Approximate values from a learned model:

When CsMgF6 (P-31c) is calculated with ML-r²SCAN shifted to the HSE06 gap, the refractive index along the c axis at 589 nm is 1.8.

We ran ML-r²SCAN+rVV10 shifted to the HSE06 gap on Ra2GeSe4 (P21/m) and found that its refractive index along the c axis at 589 nm is 2.5.

When rhombohedral ScLaSe<sub>3</sub> (R3, rhombohedral) is calculated with ML-r²SCAN+rVV10 shifted to the HSE06 gap, the refractive index along the c axis at 589 nm is 3.1.

When monoclinic Ga<sub>8</sub>V<sub>4</sub>Mg (Cm, monoclinic) is calculated with ML-r²SCAN+U shifted to the HSE06 gap, the refractive index along the c axis at 589 nm is 4.2.

When triclinic Bi<sub>7</sub>Li<sub>6</sub>Br<sub>7</sub>O<sub>11</sub> (P1, triclinic) is calculated with ML-r²SCAN shifted to the HSE06 gap+SOC, the refractive index along the c axis at 589 nm is 2.3.

We ran ML-r²SCAN shifted to the HSE06 gap+SOC on tetragonal TlRbI<sub>2</sub> (P4/mmm, tetragonal) and found that its refractive index along the c axis at 589 nm is 2.3.

When trigonal LaZnCsCl<sub>6</sub> (P-31c, trigonal) is calculated with ML-r²SCAN+rVV10 shifted to the HSE06 gap, the refractive index along the c axis at 589 nm is 1.7.

We ran ML-r²SCAN shifted to the HSE06 gap on monoclinic BiAlK (P2<sub>1</sub>/c, monoclinic) and found that its refractive index along the c axis at 589 nm is 4.0.